Estimated by a model fitted to DFT

According to ML-predicted HSE06, a Mg atom occupying a Ga site paired with a H atom at an interstitial site in InGaZnO4 (P2/m) (an ordered alloy) has a complex binding energy with E_F at the valence band's top of 0.23 eV. At the ML-predicted HSE06 level, C on O's site next to Sn on Zn's site in wurtzite ZnO shows a neutral binding energy of 2.46 eV. At the surrogate HSE06 level, a complex of Al replacing an In atom and Si at an O site in bixbyite In2O3 shows a fixed-charge binding energy (q = +4) of 1.27 eV. At the surrogate HSE06 level, Ca on Al's site next to Fe on Al's site in alpha-Al2O3 (R-3c) shows a binding energy (positive if they attract) (Ca_Al(-1) + Fe_Al(0) → Ca_Al–Fe_Al(-1)) of 0.24 eV.